Estimated by a model fitted to DFT

Formula & Method & W$_{sep}$ [J/m2] \\
\hline
film of Ta$_{4}$AlC$_{3}$(0001) on Th(110) & ML-r2SCAN+rVV10 & 3.22 \\